| Crystal | Space group | Theory | Remark | top zone-centre optical mode [cm-1] |
|---|---|---|---|---|
| AtF3 | Cmc21 | ML-r2SCAN+rVV10 | without LO-TO splitting | 527 |
| cubic O4 Pa1 Sm1 | Fd-3m | ML-DFT-HSE06 | without LO-TO splitting | 635 |
| trigonal Cd2 K1 Te4 Y1 | P-3m1 | ML-r2SCAN+rVV10 | without LO-TO splitting | 189 |
| MnGa2SiAs4 | I-42m | ML-r2SCANh | without LO-TO splitting | 392 |
| triclinic Cs2 K1 O8 Rb3 Ta2 | P1 | ML-PBE0 | without LO-TO splitting | 863 |
| MnAlO3 | P-1 | ML-r2SCAN+U | without LO-TO splitting | 744 |
| triclinic Bi1 Ca3 U4 | P1 | ML-DFT-r2SCAN | without LO-TO splitting | 178 |
| Ag2Nb4O11 | Cc | ML-DFT-r2SCAN | without LO-TO splitting | 918 |